Output of a DFT surrogate for real and hypothetical materials (not calculations):

crystal & space group & method & remark & estimated band gap [eV] \\
\hline
Hf$_{2}$H$_{8}$CaN$_{8}$O$_{6}$ & C2/c, no. 15 & ML-HSE06 & - & 4.98 \\
Be$_{4}$ThN$_{4}$ & Cmmm, no. 65 & ML-DD-r2SCANH with spin-orbit coupling & - & 2.91 \\
Cr$_{2}$TiSe$_{6}$ & C2/m, no. 12 & ML-HSE06 & - & 0.00 \\
CaPbCdHfO$_{6}$ & R3, no. 146 & ML-DD-r2SCANH with spin-orbit coupling & - & 3.92 \\
H$_{23}$C$_{26}$NO$_{7}$ & C2/m, no. 12 & ML-HSE06 & - & 3.14 \\
Na$_{2}$MnF$_{4}$ & Imma, no. 74 & ML-HSE06 & - & 4.36 \\
Co$_{2}$HfO$_{5}$ & Pnma, no. 62 & ML-HSE06 & - & 2.96 \\
BaLaZnSbO$_{6}$ & Pc, no. 7 & ML-HSEsol & - & 4.27 \\
YAg$_{3}$As$_{2}$S$_{8}$ & C2/c, no. 15 & ML-HSE06 & - & 2.30 \\
MgIn2Br2Cl6 & P21 & ML-HSE06 & - & 4.18 \\
MgY$_{2}$ScAl$_{3}$HfO$_{12}$ & Ibca, no. 73 & ML-HSE06 & - & 5.99 \\
C4H3BrN2O & P1 & ML-HSE06 & - & 4.10 \\
MgNi$_{3}$S$_{4}$ & R$\bar{3}$m, no. 166 & ML-HSE06 & - & 1.66 \\
La$_{3}$(BO$_{3}$)S$_{3}$ & P$\bar{1}$, no. 2 & ML-HSE06 & - & 2.45 \\
BaLaGaTiO6 & P213 & ML-HSE06 & - & 4.70 \\
C14H8AgN3O3 & P-1 & ML-HSE06 & - & 2.99 \\
Cd$_{6}$InGa$_{2}$Ag$_{3}$S$_{12}$ & Pm, no. 6 & ML-HSE06 & - & 1.56 \\
Sm$_{3}$ScNi$_{2}$As$_{4}$ & P6$_{3}$/mmc, no. 194 & ML-HSE06 & 4f levels left out & 0.00 \\
ordered SiSe$_{1.5}$S$_{0.5}$ & I2$_{1}$2$_{1}$2$_{1}$, no. 24 & ML-HSE06 & - & 2.83 \\
Sc$_{6}$RhCu$_{5}$ & Cmmm, no. 65 & ML-HSE06 & - & 0.00 \\
NaYIn$_{2}$Br$_{6}$ & R3, no. 146 & ML-HSE06 & - & 3.98 \\
Cs$_{3}$RbAl$_{2}$Sn$_{4}$Te$_{6}$ & Pmc2$_{1}$, no. 26 & ML-G0W0 with spin-orbit coupling & - & 1.24 \\
K2Mg3Ag2Sb2S8 & Pc & ML-HSE06 & - & 2.75 \\
Au$_{2}$Al$_{2}$SeS$_{3}$ & Cm, no. 8 & ML-HSE06 & - & 2.11 \\
B$_{3}$P$_{2}$N & Pnnm, no. 58 & ML-HSEsol & - & 1.56 \\
Sr8H16O5Sn & C2/c & ML-HSE06 & - & 3.16 \\
Ba4SrCa3S8 & P2/m & ML-HSE06 & - & 3.07 \\
CdBe2Te3 & Cc & ML-HSE06 with spin-orbit coupling & - & 2.44 \\
KLiZnO$_{2}$ & C2/m, no. 12 & ML-HSE06 & - & 3.92 \\
TiMnRhSi & F$\bar{4}$3m, no. 216 & ML-HSE06 & - & 1.24 \\
BaZnH$_{3}$F & Cmcm, no. 63 & ML-HSE06 & - & 3.78 \\
Na$_{2}$HgGe$_{2}$S$_{6}$ & Cc, no. 9 & ML-HSE06 & - & 3.04 \\